According to ML-r2SCAN with HSE06 band edges, the P(Ge) defect in Ge3P4 in P-43m, cubic (at the chemical potential limit most favorable to the defect) (remark: further charges may be stable) has a midgap formation energy of 0.52 eV. According to ML-r2SCAN with HSE06 band edges, the Ge(Al) defect in AlN in P63mc, hexagonal (at the chemical potential limit most favorable to the defect) (remark: further charges may be stable) has a midgap formation energy of 0.91 eV. At the ML-r2SCAN with HSE06 band edges level, the Cu(In) defect in AlInO3 in P63/mmc, hexagonal (at the chemical potential limit most favorable to the defect) (remark: further charges may be stable) shows a midgap formation energy of 1.36 eV. According to ML-r2SCAN with HSE06 band edges, the H(i) defect in AgAl3As2Se2 in P-4m2, tetragonal (at the chemical potential limit most favorable to the defect) (remark: further charges may be stable) has a midgap formation energy of 1.74 eV. According to an ML model of the study of a defect (r2SCAN+rVV10, against HSE06's band edges, with one trapped carrier's self-interaction removed), the v(Zn) defect in Mg14NiO16Zn in Imm2, orthorhombic (remark: further charges may be stable) has an E_f(defect) at E_F = (E_V + E_C)/2 for the most favorable chemical potentials of 0.54 eV. At the ML-r2SCAN with HSE06 band edges level, interstitial Al in Tm3Al5O12 in Pmna (in the growth that favours it most) (remark: further charges may be stable) shows a midgap formation energy of 1.91 eV. At the ML-r2SCAN with HSE06 band edges level, the Gd(i) defect in GdO4Pa in P4/mmm, tetragonal (at the chemical potential limit most favorable to the defect) (remark: further charges may be stable) shows a midgap formation energy of 1.72 eV. According to ML-r2SCAN with HSE06 band edges, the Na(Cd) defect in CdMg2S4Zn in I-42m, tetragonal (at the chemical potential limit most favorable to the defect) (remark: further charges may be stable) has a midgap formation energy of 0.54 eV. According to ML-r2SCAN with HSE06 band edges, F on Se's site in Cu2CdGeSe2S2 in C2 (in the growth that favours it most) (remark: further charges may be stable) has a midgap formation energy of 1.19 eV. According to ML-r2SCAN+rVV10 with HSE06 band edges, Zn on S's site in ZnAlCrS4 in Imma (in the growth that favours it most) (remark: further charges may be stable) has a midgap formation energy of 2.57 eV. According to an ML model of the study of a defect (r2SCAN, against HSE06's band edges), the Rh(Ru) defect in RuSSe in P213, cubic (remark: further charges may be stable) has an E_f(defect) at E_F = (E_V + E_C)/2 for the most favorable chemical potentials of 0.10 eV. According to an ML model of the study of a defect (r2SCAN+rVV10, against HSE06's band edges), Ir on Sn's site in MgIn2SnAs4 in I-42m (remark: further charges may be stable) has an E_f(defect) at E_F = (E_V + E_C)/2 for the most favorable chemical potentials of 3.01 eV. At the ML model of the study of a defect (r2SCAN+rVV10, against HSE06's band edges) level, F on Se's site in MgZnSe2 in Pmn21 (remark: further charges may be stable) shows an E_f(defect) at E_F = (E_V + E_C)/2 for the most favorable chemical potentials of 1.26 eV. According to ML-r2SCAN+rVV10 with HSE06 band edges, the v(Se) defect in Ca3Se4Sn in P2/c, monoclinic (at the chemical potential limit most favorable to the defect) (remark: further charges may be stable) has a midgap formation energy of 2.68 eV. According to ML-r2SCAN with HSE06 band edges, the Se(i) defect in Lu2O5Se2Ti2 in I4/mmm, tetragonal (at the chemical potential limit most favorable to the defect) (remark: further charges may be stable) has a midgap formation energy of 2.76 eV. According to ML-r2SCAN+rVV10 with HSE06 band edges, the Mg(Y) defect in AgBaTe3Y in Cmcm, orthorhombic (at the chemical potential limit most favorable to the defect) (remark: further charges may be stable) has a midgap formation energy of 0.13 eV. According to ML-r2SCAN with HSE06 band edges, the Se(As) defect in As3Be2Ge2P in C2, monoclinic (at the chemical potential limit most favorable to the defect) (remark: further charges may be stable) has a midgap formation energy of 1.21 eV. According to ML-r2SCAN+rVV10 with HSE06 band edges, the Ga(Te) defect in O7STe2 in Pmn21, orthorhombic (at the chemical potential limit most favorable to the defect) (remark: further charges may be stable) has a midgap formation energy of 0.89 eV. According to ML-r2SCAN with HSE06 band edges, Cu-site Nd in hexagonal Y3CuSiSe7 in P63 (under the most favorable growth conditions for the defect) (remark: further charges may be stable) has a midgap formation energy of 2.42 eV. According to ML-r2SCAN with HSE06 band edges, interstitial H in CdV2O6 in C2/m (in the growth that favours it most) (remark: further charges may be stable) has a midgap formation energy of -0.25 eV. At the ML model of the study of a defect (r2SCAN, against HSE06's band edges) level, the H(i) defect in Cu3HfLiTe4 in P-43m, cubic (remark: further charges may be stable) shows an E_f(defect) at E_F = (E_V + E_C)/2 for the most favorable chemical potentials of 1.65 eV. According to ML-r2SCAN+rVV10 with HSE06 band edges, the N(Se) defect in Ga7Se10 in R32, rhombohedral (at the chemical potential limit most favorable to the defect) (remark: further charges may be stable) has a midgap formation energy of 1.57 eV. According to ML-r2SCAN with HSE06 band edges, the C(Sb) defect in NiSbSc in F-43m, cubic (at the chemical potential limit most favorable to the defect) (remark: further charges may be stable) has a midgap formation energy of 3.85 eV. According to an ML model of the study of a defect (r2SCAN+rVV10, against HSE06's band edges), interstitial H in TiNiGe in F-43m (remark: further charges may be stable) has an E_f(defect) at E_F = (E_V + E_C)/2 for the most favorable chemical potentials of 1.30 eV.